Calculated results with some random noise added

## α-Al2O3, Al vacancy and C on the Al sublattice side by side
approximate HSE06 results
remark: the host may rearrange around C_Al–v_Al(-7); C_Al–v_Al(-7) may not be converged; the host may rearrange around C_Al(-3); v_Al can rearrange into a lower defect
pair binding energy at total charge -7: -1.29 eV

## monoclinic HfO2 [P21/c], Zr_Hf-O_i pair
approximate HSE06 results
equilibrium binding energy at the conduction band's bottom: -0.04 eV